formula & space group & method & bulk modulus [GPa] \\
\hline
Te$_2$AuAg$_2$ & Amm2 & ML-r²SCAN & 49 \\
TaNb$_2$V$_3$ & P1 & ML-r²SCAN & 168 \\
C9H7AgN2 & No. 4 & ML-r²SCAN+rVV10 & 17 \\
HfZrNbBi & P-62m & ML-r²SCAN & 120 \\